# Neural-network predictions for real and hypothetical materials

Calculations on O5Sc2Sr2 (R-3) with ML-r2SCAN+rVV10 yield a m_h* of 2.3 m₀. With ML-r2SCAN+rVV10, we obtain for K3Na6Y3Sc2Cl26 (P21) a ΔE_f of -2.3 eV atom⁻¹. Calculations on MnPu3S6 (130) (Cmc2_1) with ML-r2SCAN+rVV10 yield an electron work function of 4.6 eV. Calculations on Hf3N5Ti (201) (C2/m) with ML-r²SCAN yield a surface formation energy of 1.6 J/m². Calculations on Fe3InO16P4 (P3m1) with ML-r2SCAN+rVV10 yield a G-modulus of 51 GPa. Calculations on P63/mmc Cr2AlC(0001) on F-43m CdSe(100) with ML-r2SCAN+rVV10 with HSE06 band edges (remark: this method failed a lab check) yield an n-type SBH of 0.3 eV. With ML-r2SCAN+rVV10, we obtain for potassium peroxide (110) on an indium phosphide (110) substrate (remark: this method failed a lab check) a work of separation of 0.7 J/m². Calculations on PrPO4 (I41/amd) with ML-r²SCAN yield an optical dielectric constant of 3.1.